Estimated by a model fitted to DFT

At the ML-estimated r2SCAN+rVV10 level, cubic GaAs(111)B with a NiAs-type RhTe(10-11) overlayer (remark: this method failed a lab check: work of separation) shows a separation work of 1.4 J/m^2.